Machine-learning estimates, not calculations

Ta(110) on KTaO3(110) (cubic perovskite type)
functional: ML-r2SCAN+rVV10
remark: this method failed a lab check: a work of adhesion's change between two substrates
work of separation: 1.86 J/m²

MgPSe3(0001) (R-3) covered by Ti2InN(0001) (P63/mmc)
functional: ML-r2SCAN+rVV10
remark: this method failed a lab check: work of separation
work of separation: 3.35 J/m²

ZrO2(110) (Fm-3m) covered by Li3Sb(110) (Fm-3m)
functional: ML-r2SCAN+rVV10
work of separation: 1.58 J/m²

YH2(110) (Fm-3m) covered by Pd(110) (Fm-3m)
functional: ML-r2SCAN+rVV10
work of separation: 3.62 J/m²

ThTe(111) (Pm-3m) covered by La10Si8O3(10-10) (P6/mmm)
functional: ML-r2SCAN+rVV10
work of separation: 1.92 J/m²

CuMnAs(100) (P4/nmm) covered by HgIn(10-14) (R-3m)
functional: ML-r2SCAN+rVV10
work of separation: 1.63 J/m²

WSi2(110) (I4/mmm) covered by Al(110) (Fm-3m)
functional: ML-r2SCAN+rVV10
work of separation: 2.64 J/m²

PdGe(011) (Pnma) covered by Y4C5(100) (Pbam)
functional: ML-r2SCAN+rVV10
work of separation: 2.1 J/m²

SrRuO3(100) (Pnma) covered by Au(111) (Fm-3m)
functional: ML-r2SCAN+rVV10
work of separation: 1.57 J/m²

DyH2(111) (Fm-3m) covered by W(111) (Pm-3n)
functional: ML-r2SCAN+rVV10
work of separation: 3.2 J/m²

TiTe2(0001) (P-3m1) covered by Pd20Te7(11-20) (R-3)
functional: ML-r2SCAN+rVV10
work of separation: 0.92 J/m²

P6/mmm VB2(10-11) on P-62m CaAgP(10-10)
functional: ML-r2SCAN+rVV10
remark: this method failed a lab check: work of separation
work of separation: 2.1 J/m²

P63/mmc VP(10-10) on F-43m InAs(110)
functional: ML-r2SCAN+rVV10
remark: this method failed a lab check: work of separation
work of separation: 1.27 J/m²

MnO2(100) (P42/mnm) covered by PrMg(100) (Pm-3m)
functional: ML-r2SCAN+rVV10
remark: this method failed a lab check: work of separation
work of separation: 4.45 J/m²

ZrN(100) (Fm-3m) covered by CoSi(100) (P213)
functional: ML-r2SCAN+rVV10
work of separation: 2.93 J/m²

MoSi2(001) (I4/mmm) covered by Ti3AlN(100) (Pm-3m)
functional: ML-r2SCAN+rVV10
work of separation: 3.18 J/m²

ZnGa2Te4(100) (I-4) covered by RbAu(110) (Pm-3m)
functional: ML-r2SCAN+rVV10
work of separation: 0.45 J/m²

GeTe(11-20) (R3m) covered by LiOH(001) (P4/nmm)
functional: ML-r2SCAN+rVV10
work of separation: 0.22 J/m²

TiB(101) (Pnma) covered by LaZn(111) (Pm-3m)
functional: ML-r2SCAN+rVV10
work of separation: 3.04 J/m²

SrGeTeO6(11-20) (P312) covered by YAlO3(110) (Pnma)
functional: ML-r2SCAN+rVV10
work of separation: 2.67 J/m²

Ni(111) on Mg-ended MgB2(0001) (aluminium diboride structure)
functional: ML-r2SCAN+rVV10
remark: this method has passed no lab check, and failed one on pairs that react
work of separation: 3.55 J/m²

P63/mmc Nb2GaC(10-10) on Imma BaAg2(011)
functional: ML-r2SCAN+rVV10
work of separation: 1.23 J/m²

SrCaGe(001) (Pnma) covered by Hf(10-10) (P63/mmc)
functional: ML-r2SCAN+rVV10
remark: this method failed a lab check: work of separation
work of separation: 1.69 J/m²

KDyS2(0001) (R-3m) covered by Mo3Ga(111) (Pm-3n)
functional: ML-r2SCAN+rVV10
remark: this method failed a lab check: work of separation
work of separation: 0.5 J/m²